Estimated by a model fitted to DFT

Calculations on Ti on the B site paired with a B vacancy in the -1 charge state in zinc-blende BAs with estimated r2SCAN yield a long-range migration barrier of 3.41 eV.
With ML-estimated r2SCAN, we obtain for the +2 state of vacancy-mediated Te_O (V_O partner) in α-Al2O3 a long-range migration barrier of 3.23 eV.
With ML-HSE06, we obtain for P_Be with a neighbouring V_Be carrying total charge +1 in BeO (wurtzite) a migration enthalpy of 3.05 eV.
Calculations on the Br_Se–V_Se complex [-1] in zinc-blende ZnSe with ML-r2SCAN yield a migration barrier of 2.38 eV.
Calculations on migration of interstitial Mg in ZnTe (space group F-43m) (zinc-blende, charge +2) with ML-predicted r2SCAN yield a kinetic barrier to long-range diffusion of 0.75 eV.
With ML-predicted r2SCAN, we obtain for interstitial Mo diffusion in GaP (space group F-43m) (zinc-blende, charge +4) a migration barrier of 1.81 eV.
With surrogate r2SCAN, we obtain for F on As moving with a neighbouring V_As, q = +3 in zinc-blende GaAs an activation energy for migration of 2.25 eV.
Calculations on S migration by the vacancy mechanism in W (space group Im-3m) (bcc, on W's site, paired with a vacancy of W) with surrogate r2SCAN yield a rate-limiting migration barrier of 1.94 eV.
With surrogate r2SCAN, we obtain for Y on interstitial sites carrying total charge +3 in zinc-blende InP a migration enthalpy of 1.61 eV.
Calculations on interstitial tin diffusion in Si3N4 (space group P63/m) (β-phase, charge +1) with ML-estimated r2SCAN yield a long-range migration barrier of 0.1 eV.
Calculations on Zn_int^0 in ZrO2 (tetragonal) with ML-predicted r2SCAN yield a hopping barrier for long-range diffusion of 1.37 eV.
Calculations on As on interstitial sites in charge state -1 in LaAlO3 (space group R-3c) (rhombohedral) with surrogate HSE06 yield an activation energy for migration of 0.96 eV.
With estimated r2SCAN, we obtain for mobile interstitial Au carrying total charge -1 in TiO2 (space group P42/mnm) (rutile) a migration barrier of 0.96 eV.
Calculations on substitutional I on the Si sublattice diffusing with a Si vacancy, q = -1 in SiC (3C) with surrogate HSE06 yield a rate-limiting migration barrier of 4.79 eV.
With ML-estimated r2SCAN, we obtain for B_Co + V_Co complex in hcp Co a hopping barrier for long-range diffusion of 0.79 eV.
With ML-predicted r2SCAN, we obtain for the Br_Ti–V_Ti complex in TiSi2 (C54) a migration energy of 3.76 eV.